Estimates, from a fitted model

Columns: ML-estimated Debye temperature [kelvin]; ML-estimated highest phonon frequency [cm⁻¹]; ML-estimated mean atomic volume [Å³]; ML-estimated elastic modulus E [gigapascals]
CePt3Zn is 227 230 17.8 146
NaZn is 208 200 24 21.8
NaBe13 is 1076 850 9.5 220
SiB2F5 is 210 1300 15.2 13.7
BaNi13 (space group Fm-3c) is 381 300 12.7 174
MgNi3O is 388 450 11.0 175
TiCoC2 (space group Amm2) is 719 950 9.4 329
TaSnPd2 is 176 170 16.5 105